Output of a DFT surrogate

[ML-r2SCAN] 67SiO2·26.6HfO2·6.4P2O5 glass (remark: a learned potential made the glass): static dielectric constant = 5.81